Predictions of a model fitted to DFT for known or invented materials (not first-principles results)

ML-r²SCAN run on CsBe(NO2)3 [R3, rhombohedral] finished: average electron effective mass = 14.5 mₑ
ML-r²SCAN run on AlB15N6O15 [P-3, trigonal] finished: average electron effective mass = 0.83 mₑ
ML-r2SCAN+rVV10 run on ordered CsI0.75Br0.25 [Cmmm, orthorhombic] finished: average electron effective mass = 0.38 mₑ
ML-r²SCAN run on Sn2Mn2TeSeF2 [P4mm, tetragonal] finished: average electron effective mass = 0.55 mₑ
ML-r²SCAN run on Tl2Se2O7 [P1, triclinic] finished: average electron effective mass = 1.16 mₑ
ML-r²SCAN run on SrMo2O4(MnO4)2 [P21/c] finished: average electron effective mass = 10.5 mₑ
ML-r²SCAN run on Na2PdRuF8 [Cmmm, orthorhombic] finished: average electron effective mass = 28 mₑ
ML-r2SCAN+rVV10 run on Si8Ge14Sb2Se47 [C2/c, monoclinic] finished: average electron effective mass = 1.10 mₑ
ML-r2SCAN+rVV10 run on C12H12CdO6 [C2/c, monoclinic] finished: average electron effective mass = 5.3 mₑ
ML-r²SCAN run on ClBaIrH6 [F-43m, cubic] finished: average electron effective mass = 0.77 mₑ
ML-r2SCAN+U+rVV10 run on Pu2VI8 [C2/m, monoclinic] finished: average electron effective mass = 17.2 mₑ
ML-r2SCAN+U run on BaMn2F6 [P-31m] finished: average electron effective mass = 0.55 mₑ